# Neural-network predictions for materials that may not exist (not simulated directly)

At the ML-r²SCAN+U level, Rh3Be4Mo6O24 (P-1) shows a hole density of states mass of 5.6 m_e.
At the ML-r²SCAN+rVV10 level, Na16Ag8H12C6O3 (P-1) shows a hole density of states mass of 4.4 m_e.
At the ML-DFT (r2SCAN) level, SrCa3Sn2 (Pmc21) shows a hole density of states mass of 0.79 m_e.
At the ML-DFT (r2SCAN) level, tetragonal Al2ClF6 (No. 139) shows a hole density of states mass of 13.0 m_e.
At the ML-r²SCAN+U level, NdLuTi2O7 (Ima2) shows a hole density of states mass of 4.4 m_e.
According to ML-DFT (r2SCAN), hexagonal RaIn2P2 (No. 194) has a hole density of states mass of 0.358 m_e.
According to ML-r²SCAN+rVV10, tetragonal Cu2CoSiS4 (No. 121) has a hole density of states mass of 2.26 m_e.
At the ML-r²SCAN+U+rVV10 level, trigonal CsNaNpCl6 (No. 163) shows a hole density of states mass of 17.5 m_e.